Estimated by a model fitted to DFT

Crystal, Theory, Remark, Work of separation (WoS) [J/m2]
orthorhombic YCuS2 (001)/rhombohedral KYS2 (0001) interface, estimated r2SCAN+rVV10, -, 0.62
β-MoTe2 (001)/monoclinic V2O5 (001) interface, estimated r2SCAN+rVV10, this method failed a lab check: work of separation, 0.33
hexagonal Cd (10-11)/α-Ta (110) interface, estimated r2SCAN+rVV10, -, 2.82
hexagonal NiSb (10-11)/orthorhombic BaCeO3 (010) interface, estimated r2SCAN+rVV10, this method failed a lab check: work of separation, 1.29
cubic HfW2 (110)/monoclinic GdNbO4 (010) interface, estimated r2SCAN+rVV10, this method failed a lab check: work of separation, 2
monoclinic Pt3Si (110)/cubic MgAg (111) interface, estimated r2SCAN+rVV10, -, 2.96
orthorhombic Sr2Si (100)/SiO2 (001) (I-42d) interface, estimated r2SCAN+rVV10, -, 3.12
rhombohedral RbYS2 (0001)/orthorhombic PbBr2 (001) interface, estimated r2SCAN+rVV10, -, 0.21
tetragonal CrO2 (110)/tetragonal Ba2CaWO6 (110) interface, estimated r2SCAN+rVV10, this method failed a lab check: work of separation, 1.81
rhombohedral Bi3Se4 (0001)/enargite-type Cu3PSe4 (010) interface, estimated r2SCAN+rVV10, this method failed a lab check: work of separation, 0.26
trigonal HfSe2 (0001)/hexagonal Sr3GaN3 (0001) interface, estimated r2SCAN+rVV10, -, 0.54
orthorhombic CaH2 (001)/hexagonal CaIn2P2 (0001) interface, estimated r2SCAN+rVV10, -, 1.06